* HfGe₂(010) on top of InAs(110): ML-r2SCAN+rVV10 with HSE06 band edges (remark: this method failed a lab check) φ_Bn -0.34 eV
* P-6m2 ZrTe(10-11) on I-42d AgGaTe2(110): ML-r2SCAN+rVV10 with HSE06 band edges (remark: this method failed a lab check) φ_Bn 0.44 eV
* TaB₂(101̄1) on top of TlSbTe₂(101̄1): ML-r2SCAN+rVV10 with HSE06 band edges (remark: this method failed a lab check) φ_Bn -0.13 eV
* I41md NbAs(101) on P21/c TaON(11-1): ML-r2SCAN+rVV10 with HSE06 band edges (remark: this method failed a lab check) φ_Bn 0.45 eV
* Al(110) on top of Sc₂Te₃(001): ML-r2SCAN+rVV10 with HSE06 band edges (remark: this method failed a lab check) φ_Bn 0.18 eV
* AuSn(101̄1) on top of CaGe₂O₅(101̄), fit 3: ML-r2SCAN+rVV10 with HSE06 band edges (remark: this method failed a lab check) φ_Bn 1.56 eV
* Im-3m Ta(110) on Ia-3 AgSbF6(110): ML-r2SCAN+rVV10 with HSE06 band edges (remark: this method failed a lab check) φ_Bn 0.24 eV
* Nb₃Pt(100) on top of Sr₃SiO(100): ML-r2SCAN+rVV10 with HSE06 band edges (remark: this method failed a lab check) φ_Bn 0.55 eV
* CoS₂(100) on top of MoSe₂(0001): ML-r2SCAN+rVV10 with HSE06 band edges (remark: this method failed a lab check) φ_Bn 0.73 eV
* Pnma Co2Si(100) on P-4m2 InGaSb2(001) [zincblende (100)]: ML-r2SCAN+rVV10 with HSE06 band edges (remark: this method failed a lab check) φ_Bn 0.09 eV
* Cu₁₅Si₄(100) on top of AlF₃(0001): ML-r2SCAN+rVV10 with HSE06 band edges (remark: this method failed a lab check) φ_Bn 3.49 eV
* Li(100) on top of Ba₂Bi₂O₅(011): ML-r2SCAN+rVV10 with HSE06 band edges (remark: this method failed a lab check) φ_Bn 0.01 eV
* Im-3m Nb(110) on P63/mmc MoTe2(0001): ML-r2SCAN+rVV10 with HSE06 band edges (remark: this method failed a lab check) φ_Bn 0.43 eV
* ZrAl₃(001) on top of IrP₃(100): ML-r2SCAN+rVV10 with HSE06 band edges (remark: this method failed a lab check) φ_Bn 1.11 eV
* P63/mmc Ti(0001) on P21/m HfS3(001): ML-r2SCAN+rVV10 with HSE06 band edges (remark: this method failed a lab check) φ_Bn -0.05 eV
* Au(111) on top of Ca₅P₃O₁₂F(0001): ML-r2SCAN+rVV10 with HSE06 band edges (remark: this method failed a lab check) φ_Bn 4.61 eV